Machine-learning estimates (not simulated directly):

crystalline TiVN2 on amorphous Al2O3 | ML-r2SCAN (remark: a learned potential made the glass) | rigid work of separation 1.15 J/m²
a-Al2O3/Sr3Co interface | ML-r2SCAN (remark: a learned potential made the glass) | rigid work of separation 2.37 J/m²
a-SiO2/crystalline NbZrN2 interface | ML-r2SCAN (remark: a learned potential made the glass) | rigid work of separation 0.79 J/m²
Mg3Ba on amorphous ZrO2 | ML-r2SCAN (remark: a learned potential made the glass) | rigid work of separation 2.13 J/m²
a-Al2O3/Sb3Y interface | ML-r2SCAN (remark: a learned potential made the glass) | rigid work of separation 1.00 J/m²
a-Al2O3/NiTc interface | ML-r2SCAN (remark: a learned potential made the glass) | rigid work of separation 1.72 J/m²
largely disordered TlZn on amorphous ZrO2 | ML-r2SCAN (remark: a learned potential made the glass) | rigid work of separation 0.50 J/m²
a-HfO2/BaSi3 interface, with 7 O/nm² at the interface | ML-r2SCAN (remark: a learned potential made the glass) | rigid work of separation 2.78 J/m²
Pt3Sb on amorphous HfO2 | ML-r2SCAN (remark: a learned potential made the glass) | rigid work of separation 0.63 J/m²
crystalline Tc on amorphous ZrO2 | ML-r2SCAN (remark: a learned potential made the glass) | rigid work of separation 2.41 J/m²
largely disordered AlZn on amorphous ZrO2 with 7 O/nm² between them | ML-r2SCAN (remark: a learned potential made the glass) | rigid work of separation 4.02 J/m²
crystalline NbZrN2 on amorphous HfSiO4 | ML-r2SCAN (remark: a learned potential made the glass) | rigid work of separation 1.03 J/m²